Surrogate-model predictions for known or invented materials.

film of CuAu(101) on lanthanum scandate (100) | ML-r²SCAN+rVV10 with HSE06 band edges | barrier height ΦBn: 2.77 eV
In0.625Al0.0625Ga0.3125As0.625P0.375/ZnSe0.5Te0.5 heterostructure, pseudomorphic on InP(110) | ML-HSE06 with spin–orbit coupling (remark: this method failed a lab check) | band offset VBM(In0.625Al0.0625Ga0.3125As0.625P0.375) − VBM(ZnSe0.5Te0.5): 0.26 eV